Formula  Symmetry  Theory  Total (electronic + ionic) dielectric constant
P3 Rb5 Sn1  Pnma, orthorhombic  ML-r²SCAN  12
Sr2Sb2O7  Imma  ML-r²SCAN  14
Tl4ZnSn2GeSe8  Pmm2  ML-r2SCANh  24
Ag1 Br3 H1 Li3  P4_1, tetragonal  ML-r²SCAN  8
SnGeSi2  I-42d  ML-r²SCAN  14
Fr1 Li1 Mn1 S2  P1, triclinic  ML-r2SCAN and r2SCAN+rVV10  8
F5 Mg1 Mo1 N1  P4, tetragonal  ML-r2SCANh  5.1
O3 Ra2 Rb2  C2/m, monoclinic  ML-r²SCAN  13
AgFe(GeO3)2  R-3  ML-r2SCAN+U and HSE06  10
Ba1 Hf1 O6 W1  Pnma, orthorhombic  ML-r2SCAN and HSE06  21
Ba2SrCa2As2P2  Cmce  ML-r²SCAN  16
Ca1 F8 Tl1 U1  P-1, triclinic  ML-r2SCAN+U and HSE06  10
TlGe6Se9S  P4/ncc  ML-r²SCAN  13
Fe6 Ge1 Mn1 O15 Ti1  P-1, triclinic  ML-r2SCAN+U and HSE06  23
Pr2O2S (praseodymium oxysulfide)  I4/mmm, tetragonal  ML-HSE  21
BiCrO3  P-1  ML-r2SCAN+U and HSE06  28